{"compound": "Rb2KBr3", "space_group": "P-3m1", "method": "ML-r²SCAN+rVV10", "cohesion energy [eV/atom]": 3.14}
{"compound": "LaMn5B2", "space_group": "Immm", "method": "ML-r2SCAN", "cohesion energy [eV/atom]": 4.20}
{"compound": "Y8Zn3Ge21", "space_group": "Cmcm", "method": "ML-r2SCAN", "cohesion energy [eV/atom]": 4.22}
{"compound": "CaFeRhCu", "space_group": "F-43m", "method": "ML-r2SCAN", "cohesion energy [eV/atom]": 3.98}
{"compound": "Ca2Ni3ZnGe4", "space_group": "P-4m2", "method": "ML-r2SCAN", "cohesion energy [eV/atom]": 4.01}
{"compound": "ordered Sn0.5Ge0.5", "space_group": "F-43m", "method": "ML-r2SCAN", "cohesion energy [eV/atom]": 3.48}
{"compound": "Ac3GeSe2", "space_group": "Immm", "method": "ML-r2SCAN", "cohesion energy [eV/atom]": 5.11}
{"compound": "YbYNiP6", "space_group": "Cm", "method": "ML-r2SCAN", "cohesion energy [eV/atom]": 4.32}
{"compound": "ScZn4AsW2O13", "space_group": "R-3", "method": "ML-r2SCAN", "cohesion energy [eV/atom]": 5.19}
{"compound": "La2BiO4", "space_group": "Cmce", "method": "ML-r2SCAN", "cohesion energy [eV/atom]": 6.03}
{"compound": "Mo4GaAl2P", "space_group": "P-6m2", "method": "ML-r2SCAN", "cohesion energy [eV/atom]": 4.74}
{"compound": "LuPd2HgC", "space_group": "Cmcm", "method": "ML-r2SCAN", "cohesion energy [eV/atom]": 4.46}
{"compound": "La3MnGaS7", "space_group": "P63", "method": "ML-r2SCAN", "cohesion energy [eV/atom]": 5.20}
{"compound": "Sc2AuS", "space_group": "P21/m", "method": "ML-r2SCAN", "cohesion energy [eV/atom]": 5.05}
{"compound": "CaRhIn6", "space_group": "P4/mmm", "method": "ML-r2SCAN", "cohesion energy [eV/atom]": 3.12}
{"compound": "LuZr2In3", "space_group": "R-3m", "method": "ML-r2SCAN", "cohesion energy [eV/atom]": 4.21}
{"compound": "Ca3LaBiTe3", "space_group": "P4/mmm", "method": "ML-r2SCAN", "cohesion energy [eV/atom]": 4.11}
{"compound": "PbSrTe2", "space_group": "Pmc21", "method": "ML-r²SCAN+rVV10", "cohesion energy [eV/atom]": 3.66}
{"compound": "Y3P2Se", "space_group": "P-3m1", "method": "ML-r²SCAN+rVV10", "cohesion energy [eV/atom]": 5.81}
{"compound": "Ge6H10O", "space_group": "P212121", "method": "ML-r²SCAN+rVV10", "cohesion energy [eV/atom]": 3.15}
{"compound": "C10H12AgN7O3", "space_group": "P-1", "method": "ML-r²SCAN+rVV10", "cohesion energy [eV/atom]": 4.66}
{"compound": "Na2Mo2O7", "space_group": "Cmce", "method": "ML-r2SCAN", "cohesion energy [eV/atom]": 5.25}
{"compound": "Ge5Ga3", "space_group": "P4/ncc", "method": "ML-r2SCAN", "cohesion energy [eV/atom]": 3.43}
{"compound": "BaCu2Se3", "space_group": "Cmcm", "method": "ML-r²SCAN+rVV10", "cohesion energy [eV/atom]": 3.97}
{"compound": "CuTe4V2SiO20", "space_group": "P2", "method": "ML-r²SCAN+rVV10", "cohesion energy [eV/atom]": 4.56}
{"compound": "La3Ni2Rh2Ge4", "space_group": "Immm", "method": "ML-r2SCAN", "cohesion energy [eV/atom]": 5.21}
{"compound": "AcIn2Ge4Ir2", "space_group": "Pnma", "method": "ML-r2SCAN", "cohesion energy [eV/atom]": 4.71}
{"compound": "Zr2CdSi4S13", "space_group": "P21212", "method": "ML-r²SCAN+rVV10", "cohesion energy [eV/atom]": 4.63}
{"compound": "FeCoRhZn", "space_group": "F-43m", "method": "ML-r2SCAN", "cohesion energy [eV/atom]": 4.23}
{"compound": "ordered FGe0.5Si1.5", "space_group": "Imm2", "method": "ML-r2SCAN", "cohesion energy [eV/atom]": 4.36}
{"compound": "CsVF6", "space_group": "R-3", "method": "ML-r2SCAN", "cohesion energy [eV/atom]": 4.45}
{"compound": "HfZr3Sb2P2", "space_group": "P3m1", "method": "ML-r2SCAN", "cohesion energy [eV/atom]": 5.63}